According to ML-r²SCAN with HSE06's shift, amorphous Ge60Te14S14Se12 (remark: a learned potential made the glass; this method failed a lab check) has a predicted optical band gap (Tauc) of 0.46 eV.

According to ML-r²SCAN, AlSi2C4P (I-42m) (at 300 K) has an isotopically pure κph of 229 W m-1 K-1.

At the ML-r²SCAN+rVV10 level, Pnma Ca3AsN (110)/Pm-3m SrTiO3 (110) (remark: this method failed a lab check) shows an ideal work of separation of 0.96 J m⁻².

According to ML-HSE, a (210)-oriented surface of Ga5Zr2Mg2AcN10 (P1) (from the bulk band edges) has an ionisation energy of 4.87 eV.

According to ML-r²SCAN+rVV10, amorphous SiO2-ZnO-TiO2 (molar ratio 50:30:20) (remark: a learned potential made the glass) has a formation energy E_f of -2.71 eV atom⁻¹.

At the ML-r²SCAN+rVV10 with HSE06 band edges level, P4/nmm CuMnAs(001) on Pbcn Rh2S3(100) (remark: this method failed a lab check) shows an n-type SBH of 0.45 eV.

At the ML-r²SCAN level, a (011)-oriented surface of Ga2Sr3Ge2 (Immm) shows an electron work function of 2.61 eV.

According to ML-r²SCAN+U, a (10-12)-oriented surface of Fe3LiO2Cl6 (P-3m1) (from the bulk band edges) has an ionisation energy of 7.73 eV.